A fitted model's guesses for materials that may not exist (not simulated directly).

Task: estimate the ML-r²SCAN result for the (110) surface of ZrMnTc2 (Fm-3m).
Answer: work function φ 4.2 eV

Q: What does ML-r²SCAN give for the (103) facet of tetragonal Pr2TiPt3 (P4/mmm, tetragonal)?
A: The work function φ is 3.3 eV.

Task: estimate the ML-GGA-PBEsol result for the (100) facet of orthorhombic Ca4Pt3Au (Pmm2, orthorhombic).
Answer: work function φ 3.0 eV

Q: What does ML-r²SCAN give for the (100) facet of tetragonal CuAu4Zn5 (P4/mmm, tetragonal)?
A: The work function φ is 4.4 eV.

Q: What does ML-r²SCAN give for the (111) facet of cubic Ti3Ag (Pm-3n, cubic)?
A: The work function φ is 3.6 eV.

Q: What does ML-r²SCAN give for the (211) surface of TiNi6Al5 (P4/mnc)?
A: The work function φ is 4.4 eV.

Task: estimate the ML-r²SCAN+rVV10 result for the (10-1) surface of La3NI3 (P21/m).
Answer: work function φ 3.0 eV

Q: What does ML-r²SCAN+D4 give for the (001) facet of monoclinic TiCo3 (P21/m, monoclinic)?
A: The work function φ is 4.6 eV.